Machine-learning estimates, not calculations

When a cubic V₃Ge(111)/cubic TmAu(100) junction is calculated with ML-predicted r2SCAN+rVV10, the work per unit area to separate the interface into two free surfaces is 3.3 J/m^2. We ran ML-predicted r2SCAN+rVV10 on a tetragonal Y₂Ge₂O₇(001)/β-CdUO₄(010) junction and found that its work per unit area to separate the interface into two free surfaces is 1 J/m^2. When a tetragonal Ti₄O₅(100)/cubic TiC(100) junction is calculated with ML-predicted r2SCAN+rVV10, the work per unit area to separate the interface into two free surfaces is 2.9 J/m^2. When a rock-salt TbAs(100)/orthorhombic YGe(111) junction is calculated with ML-predicted r2SCAN+rVV10, the work per unit area to separate the interface into two free surfaces is 1.3 J/m^2.